Surrogate-model predictions for real and hypothetical materials (not first-principles results).

Crystal	Functional	Remark	Work of interfacial separation [J/m2]
Mg<sub>2</sub>Sn(111) grown on ScAlO<sub>3</sub>(100)	ML-r2SCAN+rVV10	this method failed a lab check	1.0
SrS(100) grown on SrWO<sub>4</sub>(001)	ML-r2SCAN+rVV10	this method failed a lab check	0.7
GeAsSe(001) grown on Cu(111)	ML-r2SCAN+rVV10	this method failed a lab check	1.1
I4/mmm Pt2Si(101) on P-3m1 Hf2N2S(0001)	ML-r2SCAN+rVV10	this method failed a lab check	1.3
SiO<sub>2</sub>(110) [I-42d] grown on GdAlO<sub>3</sub>(110)	ML-r2SCAN+rVV10	this method failed a lab check	2.8
I-42m V3S(110) on Pm-3m CsCl(110)	ML-r2SCAN+rVV10	this method failed a lab check	0.6
Fm-3m TiN(100) on F-43m SiC(100), fit 4	ML-r2SCAN+rVV10	this method failed a lab check	3.1
Fm-3m HfN(100) on F-43m ZnS(110)	ML-r2SCAN+rVV10	this method failed a lab check	1.2
Ni<sub>3</sub>Ge(100) grown on SrS(100)	ML-r2SCAN+rVV10	this method failed a lab check	1.5
Pm-3m LiTl(110) on Pnma IrSi(011), fit 4	ML-r2SCAN+rVV10	this method failed a lab check	2.0
Rh(100) grown on ε-GaSe(0001)	ML-r2SCAN+rVV10	this method failed a lab check	1.2
MgAg(110) grown on AlTaO<sub>4</sub>(010)	ML-r2SCAN+rVV10	this method failed a lab check	1.1
I41/amd Sn(101) on P4/nmm LaCuOS(102), fit 3	ML-r2SCAN+rVV10	this method failed a lab check	0.7
Fm-3m ErSb(100) on Pa-3 FeS2(100)	ML-r2SCAN+rVV10	this method failed a lab check	1.1
Cu<sub>2</sub>CdSiTe<sub>4</sub>(110) grown on hexagonal CdS(10-10)	ML-r2SCAN+rVV10	this method failed a lab check	0.5
Im-3 IrP3(100) on Fm-3m BaO(100)	ML-r2SCAN+rVV10	this method failed a lab check	1.1
VNi<sub>3</sub>(101) grown on rhombohedral InSe(0001)	ML-r2SCAN+rVV10	this method failed a lab check	2.0
BiS<sub>2</sub>(10-1) grown on NaInS<sub>2</sub>(10-11)	ML-r2SCAN+rVV10	this method failed a lab check	0.6
Pm-3m RuAl(110) on I41/amd GdVO4(110)	ML-r2SCAN+rVV10	this method failed a lab check	1.3
Ta<sub>2</sub>AlC(0001) grown on trigonal Si<sub>3</sub>N<sub>4</sub>(10-10), lattice match 2	ML-r2SCAN+rVV10	this method failed a lab check	3.8
Fm-3m Fe3Si(111) on Pm-3m YbIn(100)	ML-r2SCAN+rVV10	this method failed a lab check	3.1
P42/mnm GeO2(100) on Fm-3m HfO2(110)	ML-r2SCAN+rVV10	this method failed a lab check	1.2
NiSi(011) grown on ScPt<sub>3</sub>(100)	ML-r2SCAN+rVV10	this method failed a lab check	4.2
HfN(100) grown on Bi<sub>2</sub>O<sub>2</sub>Se(101)	ML-r2SCAN+rVV10	this method failed a lab check	1.6
ScNbO<sub>4</sub>(110) grown on Ag<sub>3</sub>Sn(100)	ML-r2SCAN+rVV10	this method failed a lab check	0.7
Co<sub>2</sub>FeSi(110) grown on Ta<sub>6</sub>S(10-1)	ML-r2SCAN+rVV10	this method failed a lab check	3.8
Ti<sub>6</sub>O(0001) grown on Au(111)	ML-r2SCAN+rVV10	this method failed a lab check	4.3
I4/m Ti5Te4(110) on Pm-3n W(111)	ML-r2SCAN+rVV10	this method failed a lab check	2.6
F-43m InP(110) on R-3m LaCuO2(01-12)	ML-r2SCAN+rVV10	this method failed a lab check	0.7
Pnma YF3(010) on P4/mmm NbRu(101)	ML-r2SCAN+rVV10	this method failed a lab check	1.1
PbS(100) grown on MgF<sub>2</sub>(110)	ML-r2SCAN+rVV10	this method failed a lab check	0.4
RuAs<sub>2</sub>(101) grown on BaO<sub>2</sub>(001)	ML-r2SCAN+rVV10	this method failed a lab check	0.9